ML-r2SCAN+rVV10 gives triclinic Br20FeGa3H8 (space group P-1) a vibrational free energy at 50 K of 66 meV atom⁻¹.
ML-r2SCAN+U+rVV10 predicts that rhombohedral Cl6MnNaRb3 (space group R-3c) has a vibrational free energy at 50 K of 23 meV atom⁻¹.
ML-DFT (r2SCAN) predicts that Bi2TiO5 (space group Pnma) has a vibrational free energy at 50 K of 56 meV atom⁻¹.
ML-DFT (r2SCAN) gives LaCu2O4 (space group C2/c) a vibrational free energy at 50 K of 61 meV atom⁻¹.
ML-r2SCAN+U predicts that hexagonal AsCrMn4O8 (space group P6_3/mmc) has a vibrational free energy at 50 K of 66 meV atom⁻¹.
ML-DFT (r2SCAN) predicts that orthorhombic BHNa2O3 (space group Pnma) has a vibrational free energy at 50 K of 115 meV atom⁻¹.
ML-DFT (r2SCAN) predicts that LaBa (space group Pm-3m) has a vibrational free energy at 50 K of 9 meV atom⁻¹.
ML-DFT (r2SCAN) predicts that rhombohedral Cs4O5U (space group R-3c) has a vibrational free energy at 50 K of 36 meV atom⁻¹.